AgMg(110) in contact with Al$_{2}$O$_{3}$(11$\bar{2}$0) (corundum type) by ML-r2SCAN+rVV10 (remark: this method failed a lab check) → interface separation energy 1.29 J/m2
Ce(001) in contact with fluorite-type CaF$_{2}$(111) by ML-r2SCAN+rVV10 (remark: this method failed a lab check) → interface separation energy 0.58 J/m2
CuAu(101) in contact with rhombohedral trifluoride-type AlF$_{3}$(10$\bar{1}$0) by ML-r2SCAN+rVV10 (remark: this method failed a lab check) → interface separation energy 0.24 J/m2
Cd(0001) on OsO2(110) (rutile structure) by ML-r2SCAN+rVV10 (remark: this method failed a lab check) → interface separation energy 1.55 J/m2
Fe(110) in contact with ruthenium diboride-type OsB$_{2}$(110) by ML-r2SCAN+rVV10 (remark: this method failed a lab check) → interface separation energy 4.65 J/m2
V(110) on YOF(0001) (rhombohedral oxyfluoride structure) by ML-r2SCAN+rVV10 (remark: this method failed a lab check) → interface separation energy 0.69 J/m2
Sb(0001) in contact with fluorite-type CeO$_{2}$(110) by ML-r2SCAN+rVV10 (remark: this method failed a lab check) → interface separation energy 0.42 J/m2
Fe(110) in contact with fluorite-type CeO$_{2}$(110) by ML-r2SCAN+rVV10 (remark: this method failed a lab check) → interface separation energy 2.17 J/m2
La(111) in contact with aluminium diboride-type ScB$_{2}$(10$\bar{1}$1) by ML-r2SCAN+rVV10 (remark: this method failed a lab check) → interface separation energy 2.50 J/m2
Cr(110) in contact with wurtzite-type AlN(11$\bar{2}$0) by ML-r2SCAN+rVV10 (remark: this method failed a lab check) → interface separation energy 2.56 J/m2
Pt(111) on HfC(110) (rock salt structure) by ML-r2SCAN+rVV10 (remark: this method failed a lab check) → interface separation energy 4.97 J/m2
Pt(001) on MoSi2(001) (molybdenum disilicide structure) by ML-r2SCAN+rVV10 (remark: this method failed a lab check) → interface separation energy 5.15 J/m2
TiN(001) in contact with antifluorite-type Li$_{2}$O(111) by ML-r2SCAN+rVV10 (remark: this method failed a lab check) → interface separation energy 0.74 J/m2
Pd(001) in contact with anti-CdI2-type Ta$_{2}$C(01$\bar{1}$1) by ML-r2SCAN+rVV10 (remark: this method failed a lab check) → interface separation energy 4.57 J/m2
Na(110) in contact with Mg-terminated cubic perovskite-type KMgF$_{3}$(001) by ML-r2SCAN+rVV10 (remark: this method failed a lab check) → interface separation energy 0.32 J/m2
TiN(001) in contact with lithiophosphate-type Li$_{3}$PO$_{4}$(110) by ML-r2SCAN+rVV10 (remark: this method failed a lab check) → interface separation energy 0.66 J/m2